These calculated values have been blurred a little, so none is exact.

In this work, the ΔE_seg per defect for the Ru(11-23) GB with O_i at site 1 at the approximate r2SCAN (Ansatz, on a learned potential's structure, mesh ang: 32) level is -1.4 eV.
The value we adopt for the approximate r2SCAN with HSE06 band edges p-type Schottky barrier of Gd3Si5 on O-terminated diamond(001) (remark: this method failed its lab check; 4f levels left out) is about 2.33 eV.
With exchange and correlation described by approximate PBE0, the binding energy Eb (V_O^{×} + H_i′ → (V_O-H_i)′, energy cost of separating the pair) for a vacancy–H defect pair (V_O–H_i) in θ-aluminium oxide is about -0.09 eV.
Question: For F migration by the vacancy mechanism in BN (P63/mmc, hexagonal, on N's site, paired with a vacancy of N, charge +3) (remark: r2SCAN's barrier changed by -0.39 eV from the smaller supercell to the larger, so it may not be converged in the cell's size; The guest and the vacancy have formal charges of one sign, so they may repel, and be kept together only by the definition; At the highest saddle the closed shell isn't the lowest electronic state), what is the migration energy (Em) for three-dimensional transport in approximate hybrid DFT (HSE06)? Answer: about 4.9 eV.
Note on Ti alloyed with Be (T = 500 K): most negative segregation energy with approximate DFT (r2SCAN) is about -0.2 eV.
With the approximate hybrid DFT (HSE06) functional, the transition level (0/-2) above Ev for a Ca–Si defect pair (Ca_Al–Si_Al) in aluminium nitride (AlN) (remark: at or just beyond a band edge in HSE06) works out to about 6.47 eV.
At the approximate hybrid DFT (HSE06) level, the partition energy ΔE_part (in Ge relative to in Si) for boron substituted for germanium or silicon at the interface of Ge grown on Si(001) (sheet concentration of 1.69×10¹⁴ atoms/cm²) is -0.5 eV.
With approximate DFT (r2SCAN), the interface segregation energy with respect to a bulk-like site in Si0.75Ge0.25 for the Si0.75Ge0.25/Si(110) heterojunction with Te on an interfacial Ge or Si site (sheet concentration of 0.6×10¹⁴ atoms/cm²) (remark: the alloy is an ordered stand-in) is about -0.1 eV.
Result for Ga on Al's site next to Ge on Al's site in α-Al2O3 (R-3c), approximate hybrid DFT (HSE06) level, binding energy Eb (neutral pair from neutral constituents, energy cost of separating the pair): about -0.15 eV.
The value we adopt for the approximate r2SCAN+rVV10 with HSE06 band edges conduction band offset ΔEc (positive if lower in the bottom layer) of a bilayer with GeSe on top of InSe is 0.8 eV.
Here the metastable donor level (+1/0) below Ec for Sc on Ga's site next to interstitial Ga in wurtzite GaN (P63mc) (remark: Sc_Ga–Ga_i(+1) has rearranged away from the named sites; the host may rearrange around Sc_Ga–Ga_i(0)) is given by approximate hybrid DFT (HSE06) as -0.1 eV.
Turning to the SnTe(100)/As2SO6(001) heterointerface, the approximate r2SCAN+rVV10 with HSE06 band edges conduction band offset ΔEc (positive if lower in the substrate) amounts to -1.56 eV.
Based on approximate DFT (r2SCAN), the triple donor level (+3/+2) above Ev for N on O's site next to N on O's site in HfSiO4 (I41/amd) (remark: the host may rearrange around N_O–N_O(+3)) is estimated at 1.0 eV.
Within the approximate LDA (VASP, on a learned potential's structure, mesh ang: 32) approximation, the ΔE_seg per defect for a Σ19(331) grain boundary in Ir with P in hole 1 takes the value about -2.29 eV.
Result for a N–vacancy defect pair (N_O–V_Y) in cubic yttrium(III) oxide, approximate PBE0 level, binding energy Eb (N_O^{••••} + V_Y^{×} → (N_O-V_Y)^{••••}, energy cost of separating the pair): 4.5 eV.
Entry for Bi in place of As or P at the interface of In0.5Ga0.5As on InP(001) (1.43×10¹⁴ per cm²): approximate hybrid DFT (HSE06) energy of the As-site substitutional defect in the first atomic layer on the In0.5Ga0.5As side, relative to the primary interface site = about 0.0 eV.
Q: What is the approximate PBE0 double donor level (+2/+1) above Ev for a S–H defect pair (S_O–H_i) in quartz (silicon dioxide) (P3221, #154) (remark: the host may rearrange around S_O–H_i(+2))? A: about 0.2 eV.
